Predictions of a model fitted to DFT for materials that may not exist (not calculations)

We ran an ML model of a dielectric-dependent hybrid + spin-orbit coupling on the β-(Al₀.₇₅Ga₀.₂₅)₂O₃/β-(In₀.₂₅Ga₀.₇₅)₂O₃ heterojunction, coherently strained to (2̄01)-oriented β-Ga₂O₃ (remark: this method failed a lab check) and found that its hole barrier from the first layer into the second is -0.7 eV. We ran an ML model of a dielectric-dependent hybrid + spin-orbit coupling on K0.5Na0.5NbO3/PbHfO3 on KNbO3(001) (remark: this method failed a lab check) and found that its hole barrier from the first layer into the second is -0.7 eV. We ran an ML model of a dielectric-dependent hybrid + spin-orbit coupling on the strontium stannate/Ba₀.₅Sr₀.₅HfO₃ heterojunction, coherently strained to (001)-oriented PbHf₀.₇₅Ti₀.₂₅O₃ (remark: this method failed a lab check) and found that its hole barrier from the first layer into the second is -0.2 eV. When the strontium hafnate/barium stannate heterojunction, coherently strained to (001)-oriented YInO₃ is calculated with an ML model of a dielectric-dependent hybrid + spin-orbit coupling (remark: this method failed a lab check), the hole barrier from the first layer into the second is 0.1 eV. When β-AlIn0.25Ga0.75O3/β-Al0.5In0.25Ga1.25O3 on β-Al0.75In0.25GaO3(001) is calculated with an ML model of a dielectric-dependent hybrid + spin-orbit coupling (remark: this method failed a lab check), the hole barrier from the first layer into the second is -0.2 eV. We ran an ML model of a dielectric-dependent hybrid + spin-orbit coupling on Sr0.5Pb0.5TiO3/CaHf0.5Sn0.5O3 on SrTiO3(001) (remark: this method failed a lab check) and found that its hole barrier from the first layer into the second is 1.8 eV. We ran an ML model of a dielectric-dependent hybrid + spin-orbit coupling on the β-(In₀.₁₂₅Ga₀.₈₇₅)₂O₃/β-AlGaO₃ heterojunction, coherently strained to (001)-oriented β-AlGaO₃ (remark: this method failed a lab check) and found that its hole barrier from the first layer into the second is 0.2 eV. We ran an ML model of a dielectric-dependent hybrid + spin-orbit coupling on PbHf0.75Sn0.25O3/Ba0.5Pb0.5SnO3 on NdScO3(001) (remark: this method failed a lab check) and found that its hole barrier from the first layer into the second is 0.7 eV. When β-Al0.25Ga1.75O3/β-Al1.25In0.25Ga0.5O3 on β-Al0.5Ga1.5O3(−201) is calculated with an ML model of a dielectric-dependent hybrid + spin-orbit coupling (remark: this method failed a lab check), the hole barrier from the first layer into the second is 0.1 eV. We ran an ML model of a dielectric-dependent hybrid + spin-orbit coupling on the sodium niobate/Sr₀.₅Ca₀.₅HfO₃ heterojunction, coherently strained to (001)-oriented LaAlO₃ (remark: this method failed a lab check) and found that its hole barrier from the first layer into the second is 0.1 eV. When the β-Al₀.₂₅In₀.₂₅Ga₁.₅O₃/β-(Al₀.₃₇₅Ga₀.₆₂₅)₂O₃ heterojunction, coherently strained to (2̄01)-oriented β-Al₀.₂₅Ga₁.₇₅O₃ is calculated with an ML model of a dielectric-dependent hybrid + spin-orbit coupling (remark: this method failed a lab check), the hole barrier from the first layer into the second is 0.2 eV. We ran an ML model of a dielectric-dependent hybrid + spin-orbit coupling on the β-AlGaO₃/β-AlIn₀.₂₅Ga₀.₇₅O₃ heterojunction, coherently strained to (010)-oriented β-Al₁.₂₅Ga₀.₇₅O₃ (remark: this method failed a lab check) and found that its hole barrier from the first layer into the second is 0.0 eV. We ran an ML model of a dielectric-dependent hybrid + spin-orbit coupling on the silver tantalate/yttrium scandate heterojunction, coherently strained to (001)-oriented LaAlO₃ (remark: this method failed a lab check) and found that its hole barrier from the first layer into the second is 0.9 eV. We ran an ML model of a dielectric-dependent hybrid + spin-orbit coupling on the β-Al₀.₅In₀.₂₅Ga₁.₂₅O₃/β-AlIn₀.₂₅Ga₀.₇₅O₃ heterojunction, coherently strained to (010)-oriented β-Ga₂O₃ (remark: this method failed a lab check) and found that its hole barrier from the first layer into the second is 0.2 eV. When the lead zirconate/KTa₀.₂₅Nb₀.₇₅O₃ heterojunction, coherently strained to (001)-oriented KTaO₃ is calculated with an ML model of a dielectric-dependent hybrid + spin-orbit coupling (remark: this method failed a lab check), the hole barrier from the first layer into the second is 0.8 eV. We ran an ML model of a dielectric-dependent hybrid + spin-orbit coupling on PbSnO3/PbTiO3 on SrHf0.5Sn0.5O3(001) (remark: this method failed a lab check) and found that its hole barrier from the first layer into the second is -0.5 eV. When the β-Al₀.₅In₀.₂₅Ga₁.₂₅O₃/β-Al₁.₂₅In₀.₂₅Ga₀.₅O₃ heterojunction, coherently strained to (2̄01)-oriented β-In₀.₂₅Ga₁.₇₅O₃ is calculated with an ML model of a dielectric-dependent hybrid + spin-orbit coupling (remark: this method failed a lab check), the hole barrier from the first layer into the second is 0.3 eV. We ran an ML model of a dielectric-dependent hybrid + spin-orbit coupling on the LaGa₀.₂₅Y₀.₇₅O₃/Ba₀.₅Ca₀.₅Zr₀.₂₅Hf₀.₇₅O₃ heterojunction, coherently strained to (001)-oriented LaAl₀.₂₅Sc₀.₇₅O₃ (remark: this method failed a lab check) and found that its hole barrier from the first layer into the second is 0.5 eV. We ran an ML model of a dielectric-dependent hybrid + spin-orbit coupling on the calcium stannate/KTa₀.₅Sb₀.₅O₃ heterojunction, coherently strained to (001)-oriented AgNbO₃ (remark: this method failed a lab check) and found that its hole barrier from the first layer into the second is -0.2 eV. We ran an ML model of a dielectric-dependent hybrid + spin-orbit coupling on the β-(In₀.₂₅Ga₀.₇₅)₂O₃/β-(Al₀.₁₂₅Ga₀.₈₇₅)₂O₃ heterojunction, coherently strained to (001)-oriented β-Al₀.₅In₀.₂₅Ga₁.₂₅O₃ (remark: this method failed a lab check) and found that its hole barrier from the first layer into the second is 0.1 eV. We ran an ML model of a dielectric-dependent hybrid + spin-orbit coupling on the β-(In₀.₁₂₅Ga₀.₈₇₅)₂O₃/β-(Al₀.₃₇₅Ga₀.₆₂₅)₂O₃ heterojunction, coherently strained to (010)-oriented β-In₀.₂₅Ga₁.₇₅O₃ (remark: this method failed a lab check) and found that its hole barrier from the first layer into the second is -0.1 eV. We ran an ML model of a dielectric-dependent hybrid + spin-orbit coupling on the β-Al₁.₅In₀.₂₅Ga₀.₂₅O₃/β-(Al₀.₃₇₅Ga₀.₆₂₅)₂O₃ heterojunction, coherently strained to (2̄01)-oriented β-In₀.₂₅Ga₁.₇₅O₃ (remark: this method failed a lab check) and found that its hole barrier from the first layer into the second is -0.1 eV. We ran an ML model of a dielectric-dependent hybrid + spin-orbit coupling on PbZr0.25Ti0.75O3/La0.5Bi0.5In0.5Lu0.5O3 on Sr0.5Pb0.5Sn0.75Ti0.25O3(001) (remark: this method failed a lab check) and found that its hole barrier from the first layer into the second is 0.1 eV. We ran an ML model of a dielectric-dependent hybrid + spin-orbit coupling on the β-(Al₀.₂₅Ga₀.₇₅)₂O₃/β-Al₀.₅In₀.₂₅Ga₁.₂₅O₃ heterojunction, coherently strained to (010)-oriented β-AlGaO₃ (remark: this method failed a lab check) and found that its hole barrier from the first layer into the second is -0.1 eV.